Calculated results with some random noise added

## monoclinic HfO2, first-neighbour pair formed by the F interstitial and Nb at a site normally held by Hf
approximate HSE06 results
remark: Nb_Hf–F_i can rearrange into a lower defect; the host may rearrange around F_i(0); F_i can rearrange into a lower defect
pair binding energy (Nb_Hf(+1) + F_i(0) → Nb_Hf–F_i(+1)): -0.19 eV

## α-Al2O3 (R-3c), Ga at a site normally held by Al paired with a vacancy left by a missing Al atom at nearest-neighbour distance
approximate HSE06 results
remark: Ga_Al–v_Al(+3) can rearrange into a lower defect; Ga_Al–v_Al can rearrange into a lower defect; v_Al(+2) can rearrange into a lower defect; the host may rearrange around v_Al(+2); v_Al can rearrange into a lower defect
pair binding energy (Ga_Al(+1) + v_Al(+2) → Ga_Al–v_Al(+3)): -0.66 eV